BiSbS3 [Pnma], Bi migration by the vacancy mechanism, charge: 3, path: the easiest by ML-HSE06 on a learned potential's paths → E_mig 1.20 eV
AgCa2GaSe4 [I-42m], Ag interstitial migration, ion charge: 1, path: the easiest by ML-HSE06 on a learned potential's paths → E_mig 0.08 eV
Sr5Sb3F [I4/mcm], Sr migration by the vacancy mechanism, charge: 2, path: the easiest by ML-HSE06 on a learned potential's paths → E_mig 0.75 eV
MnCuBe2 [Fm-3m], Cu vacancy (V(Cu)) diffusion, path: the easiest by ML-r2SCAN on a learned potential's paths → E_mig 1.27 eV
Cu3Sn [Cmcm], Cu interstitial migration, path: the easiest by ML-r2SCAN on a learned potential's paths → E_mig 0.09 eV
La2ZrO5 [R3m], O vacancy (V(O)) diffusion, ion charge: -2, path: the easiest by ML-r2SCAN on a learned potential's paths → E_mig 0.53 eV
AgHgPS4 [Pc], S vacancy (V(S)) diffusion, ion charge: -2, path: the easiest by ML-HSE06 on a learned potential's paths → E_mig 0.82 eV
Ba3(BO3)(PO4) [Cm], Ba vacancy (V(Ba)) diffusion, ion charge: 2, path: the easiest by ML-r2SCAN on a learned potential's paths → E_mig 1.02 eV